At the ML-HSE06 hybrid DFT level, Sn on Bi's site in Ca3BiN (space group Pm-3m) (remark: further charges may be stable) shows a transition level above valence band (+1/0) of 0.01 eV.
According to ML-r²SCAN+rVV10, tetragonal tungsten disilicide (101)/CaK2S4(100) (Pbcm) (remark: this method failed a lab check) has a work of separation of 1.22 J/m².
According to ML-r²SCAN+rVV10, In and Yb on each other's sites in YbIn2 (space group Cmcm) (charge: 0) has an energy to exchange two nearby atoms of 1.99 eV.
At the ML-HSE06 with spin–orbit coupling level, In0.5625Ga0.4375P/In0.875Ga0.125As0.0625P0.9375 on In0.3125Al0.6875P(001) (remark: this method failed a lab check) shows a hole barrier from the first layer into the second of -0.18 eV.